Properties predicted by machine learning (not simulated directly)

| Compound | Method | Remark | Work of separation W$_{sep}$ [J/m²] |
|---|---|---|---|
| tetragonal InGaP$_{2}$(112) [zincblende (110)] on top of tetragonal CuGaSe$_{2}$(110) | ML-r²SCAN+rVV10 | this method failed a lab check | 1.52 |
| orthorhombic Mo$_{2}$C(010) on top of wolframite-type InNbO$_{4}$(11$\bar{1}$) | ML-r²SCAN+rVV10 | this method failed a lab check | 2.51 |
| P63/mmc Sr(0001) on Pmc21 AlInN2(100) [wurtzite (11-20)] | ML-r²SCAN+rVV10 | this method failed a lab check | 2.05 |
| orthorhombic CaAg(010) on top of rhombohedral CuGaO$_{2}$(01$\bar{1}$2) | ML-r²SCAN+rVV10 | this method failed a lab check | 1.20 |